Values estimated by a neural network for possibly hypothetical materials (not calculations):

1. junction between Hg0.4375Mg0.5625S0.5Se0.5 and CdxMg1−xS (x = 0.625), pseudomorphic on InP(001): ML-HSE06 with spin–orbit coupling (remark: this method failed a lab check) CBM of Cd0.625Mg0.375S relative to Hg0.4375Mg0.5625S0.5Se0.5 0.48 eV
2. junction between AlAs1−xSbx (x = 0.3125) and InxAl1−xAs (x = 0.25), pseudomorphic on GaP(001): ML-HSE06 with spin–orbit coupling (remark: this method failed a lab check) CBM of In0.25Al0.75As relative to AlAs0.6875Sb0.3125 0.14 eV
3. In0.125Al0.875As/Ge on Al0.875Ga0.125As(001): ML-HSE06 with spin–orbit coupling (remark: this method failed a lab check) CBM of Ge relative to In0.125Al0.875As -0.11 eV
4. Hg0.375Zn0.625Te/Al0.75Ga0.25Sb on AlSb(110): ML-HSE06 with spin–orbit coupling (remark: this method failed a lab check) CBM of Al0.75Ga0.25Sb relative to Hg0.375Zn0.625Te 0.57 eV
5. In0.125Ga0.875As/AlAs0.5625Sb0.4375 on GaAs(001): ML-HSE06 with spin–orbit coupling (remark: this method failed a lab check) CBM of AlAs0.5625Sb0.4375 relative to In0.125Ga0.875As 0.19 eV
6. junction between GaAs1−xPx (x = 0.4375) and Al0.625Ga0.375As0.4375Sb0.5625, pseudomorphic on GaAs0.1875Sb0.8125(001): ML-HSE06 with spin–orbit coupling (remark: this method failed a lab check) CBM of Al0.625Ga0.375As0.4375Sb0.5625 relative to GaAs0.5625P0.4375 0.76 eV
7. junction between AlSb and InAs1−xSbx (x = 0.125), pseudomorphic on InAs(001): ML-HSE06 with spin–orbit coupling (remark: this method failed a lab check) CBM of InAs0.875Sb0.125 relative to AlSb -1.36 eV
8. junction between Zn0.5625Cd0.25Mg0.1875Te and AlxGa1−xSb (x = 0.5625), pseudomorphic on GaSb(001): ML-HSE06 with spin–orbit coupling (remark: this method failed a lab check) CBM of Al0.5625Ga0.4375Sb relative to Zn0.5625Cd0.25Mg0.1875Te 0.00 eV
9. Al0.3125Ga0.6875N/In0.0625Al0.375Ga0.5625N on GaN(0001): ML-HSE06 with spin–orbit coupling (remark: this method failed a lab check) CBM of In0.0625Al0.375Ga0.5625N relative to Al0.3125Ga0.6875N -0.12 eV
10. junction between InxAl1−xP (x = 0.8125) and Cd0.4375Mg0.5625S0.625Se0.375, pseudomorphic on GaAs(001): ML-HSE06 with spin–orbit coupling (remark: this method failed a lab check) CBM of Cd0.4375Mg0.5625S0.625Se0.375 relative to In0.8125Al0.1875P -0.15 eV
11. ZnS0.625Se0.125Te0.25/MgS0.4375Se0.5625 on Zn0.625Cd0.375Se(001): ML-HSE06 with spin–orbit coupling (remark: this method failed a lab check) CBM of MgS0.4375Se0.5625 relative to ZnS0.625Se0.125Te0.25 0.44 eV
12. junction between AlAs1−xSbx (x = 0.5) and In0.25Al0.75As0.5625Sb0.4375, pseudomorphic on InP(001): ML-HSE06 with spin–orbit coupling (remark: this method failed a lab check) CBM of In0.25Al0.75As0.5625Sb0.4375 relative to AlAs0.5Sb0.5 0.10 eV
13. junction between ZnxCd1−xSe (x = 0.1875) and Zn0.375Mg0.625Se0.75Te0.25, pseudomorphic on InAs(110): ML-HSE06 with spin–orbit coupling (remark: this method failed a lab check) CBM of Zn0.375Mg0.625Se0.75Te0.25 relative to Zn0.1875Cd0.8125Se 0.82 eV
14. junction between InxGa1−xP (x = 0.9375) and GaAs1−xPx (x = 0.875), pseudomorphic on GaAs0.1875P0.8125(001): ML-HSE06 with spin–orbit coupling (remark: this method failed a lab check) CBM of GaAs0.125P0.875 relative to In0.9375Ga0.0625P 0.45 eV
15. junction between InP and Zn0.1875Cd0.25Mg0.5625S0.4375Se0.1875Te0.375, pseudomorphic on GaAs(001): ML-HSE06 with spin–orbit coupling (remark: this method failed a lab check) CBM of Zn0.1875Cd0.25Mg0.5625S0.4375Se0.1875Te0.375 relative to InP 0.46 eV
16. junction between CdSe1−xTex (x = 0.3125) and MgS1−xTex (x = 0.5625), pseudomorphic on CdSe0.6875Te0.3125(001): ML-HSE06 with spin–orbit coupling (remark: this method failed a lab check) CBM of MgS0.4375Te0.5625 relative to CdSe0.6875Te0.3125 1.33 eV